# Machine-learning estimates for known or invented materials (not calculations)

With ML-r2SCAN meta-GGA, we obtain for Cs₃H₅In in P4/mbm a total IR intensity of 11208 km/mol.
Calculations on N₂SSr in R3̄m with ML-r2SCAN meta-GGA yield a total IR intensity of 2492 km/mol.
With ML-r²SCAN and HSE06, we obtain for ClMnPSr in P4/nmm a total IR intensity of 1009 km/mol.
With ML-r²SCAN and HSE06, we obtain for CeF₁₈Li₆Mg₄ in P4̄ a total IR intensity of 8185 km/mol.
With ML-r2SCAN meta-GGA, we obtain for Y3Sb5O12 in Ia-3d a total IR intensity of 19190 km/mol.
Calculations on AsCl₄Cs in P2₁ with ML-r2SCAN meta-GGA yield a total IR intensity of 832 km/mol.
With ML-r2SCAN meta-GGA, we obtain for BiGdO₆W in P3̄1c a total IR intensity of 13899 km/mol.
Calculations on HfMnS₅Sr₂ in Cmc2₁ with ML-r²SCAN and PBEsol+U yield a total IR intensity of 3968 km/mol.
Calculations on La₃O₆W in R3̄ with ML-r²SCAN+U and HSE06 yield a total IR intensity of 8740 km/mol.
With ML-r2SCAN meta-GGA, we obtain for B₂H₁₀In₂N₂O₁₈S₄ in P1̄ a total IR intensity of 16965 km/mol.
Calculations on TaPtGa in F-43m with ML-r2SCAN meta-GGA yield a total IR intensity of 572 km/mol.
Calculations on Ca6SeS5 in C2/m with ML-r²SCAN+rVV10 and r²SCAN yield a total IR intensity of 4935 km/mol.
Calculations on B₂In₂N₂Na₁₀O₁₈V₄ in Fmm2 with ML-r2SCAN meta-GGA yield a total IR intensity of 11300 km/mol.
Calculations on CuSScSe in P2₁/c with ML-r²SCAN+rVV10 and r²SCAN yield a total IR intensity of 1786 km/mol.
With ML-r²SCAN+rVV10 and r²SCAN, we obtain for AsSeSi in Pnna a total IR intensity of 506 km/mol.
Calculations on C₇H₈O₂S₂ in P2₁/c with ML-r²SCAN+rVV10 and r²SCAN yield a total IR intensity of 3430 km/mol.
Calculations on GaSe₄SiTm₂ in P3̄m1 with ML-r²SCAN+rVV10 and r²SCAN yield a total IR intensity of 1539 km/mol.
With ML-r²SCAN+rVV10 and r²SCAN, we obtain for rubidium germanium tribromide in Pna2₁ a total IR intensity of 703 km/mol.
With ML-r²SCAN and PBEsol+U, we obtain for Ca₃MgSe₄ in Cmmm a total IR intensity of 2755 km/mol.
With ML-r2SCAN meta-GGA, we obtain for AgZnVO4 in I-4 a total IR intensity of 4785 km/mol.
With ML-r2SCAN meta-GGA, we obtain for Ag₂O₉Ti₄ in C2/m a total IR intensity of 21164 km/mol.
Calculations on Fe₂LaO₁₈Sc₂W₄ in Ama2 with ML-r²SCAN+U and HSE06 yield a total IR intensity of 33906 km/mol.
Calculations on AgZnGaSe3 in Cm with ML-r²SCAN+rVV10 and r²SCAN yield a total IR intensity of 1014 km/mol.
Calculations on BaCuF₂O₃Si in C2/c with ML-r²SCAN and HSE06 yield a total IR intensity of 4150 km/mol.
Calculations on GeSSe in P6₃/m with ML-r²SCAN+rVV10 and r²SCAN yield a total IR intensity of 601 km/mol.
With ML-r2SCAN meta-GGA, we obtain for C₂O₇SrTi in Pna2₁ a total IR intensity of 13842 km/mol.
Calculations on Ag₂Cr₄S₇SnTe₂ in Fm3̄ with ML-r2SCAN meta-GGA yield a total IR intensity of 3696 km/mol.
Calculations on Ca₇Cl₂F₁₂ in P6̄ with ML-r2SCAN meta-GGA yield a total IR intensity of 5731 km/mol.
With ML-r²SCAN+rVV10 and r²SCAN, we obtain for Ga₅Sb₃Se₃ in Pmm2 a total IR intensity of 1834 km/mol.
With ML-r2SCAN meta-GGA, we obtain for Be₂Hf₃Ra₆S₁₅Zn in Cmc2₁ a total IR intensity of 11635 km/mol.
Calculations on Br₆CsMgTl in P312 with ML-r²SCAN+rVV10 and r²SCAN yield a total IR intensity of 1008 km/mol.
Calculations on ZnAlSbS in R3m with ML-r2SCAN meta-GGA yield a total IR intensity of 1383 km/mol.